Machine-learning estimates, not calculations

HfRu (110) on top of NbAu2 (10-10) by ML-estimated r2SCAN+rVV10 -> ideal work of separation 5 J m⁻²
KH (100) on top of GaP (110) by ML-estimated r2SCAN+rVV10 -> ideal work of separation 0.5 J m⁻²